* ScMg6LiO8 [Fm-3m]: ML-r2SCAN+rVV10 predicted bandgap energy 5.7 eV
* OsAl2 [Fddd], Al vacancy: ML-DD-RSH-CAM (remark: further charges may be stable) ε(0/−) − E_v 0.0 eV
* Hf3ZrN [Pm-3m], (210) surface: ML-DFT (r2SCAN) WF 3.6 eV
* a-Zn–Ga–Si–Se (30 at.% Zn, 21 at.% Ga, 27 at.% Si and 22 at.% Se): ML-r2SCAN+rVV10 (remark: a learned potential made the glass) Young's modulus (Y) 70 GPa
* CuCsPTeSe2 [P21/c]: ML-DFT (r2SCAN) (remark: without LO-TO splitting) highest-frequency Γ mode without LO–TO splitting 463 1/cm
* CdCa3TeO6 [I4/mmm]: ML-r2SCAN+rVV10 predicted bandgap energy 0.4 eV
* RhScSi2 [Pnma]: ML-DFT (r2SCAN) (remark: without LO-TO splitting) highest-frequency Γ mode without LO–TO splitting 427 1/cm
* CdAg2GeSe4 [Pna21], tantalum at the selenium position, under the most favorable growth conditions for the defect: ML-r2SCAN with HSE06 band edges (remark: further charges may be stable) formation energy (E_F = E_g/2) 4.3 eV
* Rh4WZr5 [P4/mmm]: ML-DFT (r2SCAN) ΔH_f -0.6 eV atom⁻¹
* orthorhombic PtSi(100) on cubic GaN(110): ML-r2SCAN+rVV10 with HSE06 band edges (remark: this method failed a lab check) n-SBH 0.9 eV
* Ti2Hf3DyN4O5 [C2/m]: ML-r2SCAN+U (remark: without LO-TO splitting) highest-frequency Γ mode without LO–TO splitting 768 1/cm
* Cd2AgTlS4 [P2221], thallium-on-cadmium antisite: ML-DD-RSH-CAM (remark: further charges may be stable) ε(0/−) − E_v 1.8 eV
* InNaI4 [P21/c], (11-1) slab, from the bulk band edges: ML-DFT (r2SCAN) ionisation energy 6.6 eV
* amorphous Sn0.6Zr0.4O2 on GaN: ML-r2SCAN with hybrid band edges (remark: a learned potential made the glass; this method failed a lab check) conduction band offset E_c(insulator) − E_c(semiconductor) -0.3 eV
* orthorhombic BaZnF4(010)/cubic BP(111)B interface: ML-r2SCAN+rVV10 (remark: this method failed a lab check) work per unit area to separate the interface into two free surfaces 0.4 J m-2
* SnHfO4 [Cmmm], carbon at the oxygen position: ML-hybrid DFT (HSE06) (remark: further charges may be stable) ε(+/0) − E_v 2.5 eV